Ag2InScO4 [Pc], neutral In vacancy, In-rich by ML-DFT-r2SCAN => formation energy 7.02 eV
amorphous 47.2Ta2O5·21.3P2O5·16.7Bi2O3·14.8TiO2 by ML-r2SCAN+rVV10 (remark: a learned potential made the glass) => Young's modulus 71 GPa
hexagonal Hf5Si3 (10-10)/orthorhombic calcium orthostannate (010) interface by ML-r2SCAN+rVV10 with HSE06 band edges (remark: this method failed a lab check) => electron barrier 0.46 eV
As4O4 [P2_1/c, #14] by ML-r2SCAN+rVV10 => shear modulus 10.0 GPa
Al0.5625Ga0.4375As/silicon grown on Si0.5Ge0.5(001) by ML-HSE06+SOC (remark: this method failed a lab check) => electron barrier from the first layer into the second -0.69 eV
Sr2Ca4HfO8 [Cm, #8] by ML-DFT-r2SCAN => estimated band gap 4.24 eV
LiHoCdP2 [P2/m, #10], Ho vacancy defect by ML-DFT-HSE06 (remark: further charges may be stable; 4f levels left out) => transition level above valence band (0/-1) 0.14 eV
a-Ge11Si5Sb10Te74 by ML-DFT-r2SCAN (remark: a learned potential made the glass) => static dielectric constant 29.8
NaI2 [P21/c], (10-2) surface by ML-r2SCAN+rVV10 => ionization energy 6.17 eV
Ca8P5Se [I-4, #82] by ML-r2SCAN+rVV10 => formation energy -1.49 eV/atom
amorphous 68.1Al2O3·20.2SiO2·11.8MgO by ML-DFT-HSE06 (remark: a learned potential made the glass) => estimated gap with tail states 5.24 eV
a-Ge9Sb21Te14Se56 by ML-r2SCAN with HSE06's shift (remark: a learned potential made the glass; this method failed a lab check) => estimated Tauc gap 1.23 eV
Na2Li3Bi5Te10 [Fdd2] by ML-DFT-r2SCAN => electronic permittivity by r2SCAN 17.9
NbPd3 contact on diamond (110) by ML-DFT-r2SCAN => interface energy 4.30 J/m²
TiMn2Tc5 [I4/mmm], (116) surface by ML-DFT-r2SCAN => surface energy 2.72 J/m2
Ta8C [P42/mnm] by ML-DFT-r2SCAN => plasma frequency 4.01 eV